What's the ML-estimated fundamental band gap of AgAl0.4Ga0.6O2? It's 2.96 electronvolts.
The ML-estimated elastic stiffness constant C12 of SAg3ClO4 is 64 GPa.
entry: Ge7As4N4O18 | ML-estimated melting point | 924 K
Just to confirm, the room-temperature ML-estimated enthalpy of formation of Gd2SiF2 is -2.79 eV per atom.
The accepted ML-estimated characteristic Debye temperature of Ru3Ge is 335 K.
PbMg0.16V0.84O3 has an ML-estimated second-order elastic constant C12 of 25.3 GPa at room temperature.
Tl2Mo3O10 (space group C2/c, monoclinic)? ML-estimated room-temperature thermal conductivity is 3.48 W/(m K).
KLiSeO4 exhibits an ML-estimated volume per atom of 15.32 Å³.